Compound, Method, Grain boundary segregation free energy [eV]
silicon in nickel at 900 K, ML-r²SCAN, -0.38
magnesium in ruthenium at 450 K, ML-r²SCAN, -0.60
Be in Cu at 500 K, ML-r²SCAN, -0.41
gold in copper at 900 K, ML-r²SCAN, -0.32